Estimated by a model fitted to DFT

We ran ML-predicted HSE06 on Ta at a site normally held by Hf adjacent to interstitial N in ferroelectric orthorhombic HfO2 and found that its energy released by the reaction Ta_Hf(-4) + N_i(-1) → Ta_Hf–N_i(-5) is -0.07 eV.

When C substituting for Si next to La replacing a Si atom in 4H-SiC is calculated with ML-HSE06, the binding energy (positive if they attract) (Fermi level at the conduction band's bottom) is 0.69 eV.